# ML estimates

We ran ML-r2SCAN+rVV10 on amorphous Ti46Zr29Hf25 oxide (remark: a learned potential made the glass) and found that its density (d) is 5.87 g/cc.
We ran ML-PBE0 on Ho2Pt2O7 (space group Fd-3m) (remark: without LO-TO splitting) and found that its highest-frequency Γ mode without LO–TO splitting is 714 cm^-1.
We ran ML-HSEsol on Sn₃BaTe₄ (space group R3m, No. 160) and found that its high-frequency dielectric constant is 20.3.
We ran ML-r2SCAN+rVV10 on ZnErRbTe₃ (space group Cmcm, No. 63) (temperature: 300 K) and found that its isotopically pure lattice thermal conductivity is 1.16 W/(m·K).
When Co₉TbSi₂ (space group I4₁/amd, No. 141) is calculated with ML-r2SCAN meta-GGA, the plasma energy is 2.57 eV.
When the interface of In₀.₁₈₇₅Al₀.₀₆₂₅Ga₀.₇₅As with Ga₀.₉₃₇₅Al₀.₀₆₂₅As (substrate: GaAs(110)) is calculated with ML-HSE06 with spin–orbit coupling (remark: this method failed a lab check), the electron barrier from In₀.₁₈₇₅Al₀.₀₆₂₅Ga₀.₇₅As into Al₀.₀₆₂₅Ga₀.₉₃₇₅As is 0.12 eV.
When amorphous Si23Ge20Sb9S35Ga13 is calculated with ML-r2SCAN+D3 (remark: a learned potential made the glass), the formation energy E_f is -0.25 eV atom⁻¹.
When Ti₄Sc₈N₄O₇ (space group Cmmm, No. 65) is calculated with ML-r2SCAN meta-GGA, the bulk elastic modulus is 197 GPa.
We ran ML-r2SCAN meta-GGA on Cs2(HCO3)F·H2O (space group P21/m) (remark: without LO-TO splitting) and found that its highest-frequency Γ mode without LO–TO splitting is 3363 cm^-1.
We ran ML-r2SCAN meta-GGA on CsKTa2As4 (space group P1) and found that its hole mass is 0.88 m₀.
When the (21-31) surface of Zn2GeO4 (space group R-3) (from the bulk band edges) is calculated with ML-HSE06 hybrid DFT, the ionization potential (IP) is 8.41 eV.
When Zn₃Sc₄Si (space group Imm2, No. 44) is calculated with ML-r2SCAN meta-GGA, the plasma energy is 2.91 eV.
We ran ML-r2SCAN+rVV10 with HSE06 band edges on the NiTe₂/ML PtSe₂ contact (remark: this method failed a lab check) and found that its n-type SBH is 0.68 eV.
When glassy Bi₀.₆₇Nb₀.₃₃O₁.₈₃ is calculated with ML-r2SCAN with HSE06's shift (remark: a learned potential made the glass; this method failed a lab check), the estimated Tauc bandgap E_g is 3.56 eV.
We ran ML-r2SCAN meta-GGA on N/Al site exchange in Al₂La₄P₆N₄O₁₇ (space group P-1, No. 2) (charge: 0) and found that its antisite pair formation energy (nearby sites) is 8.76 eV.
We ran ML-HSE06 hybrid DFT on AlGa3Si8Sb4 (space group Amm2) and found that its estimated band gap is 0.65 eV.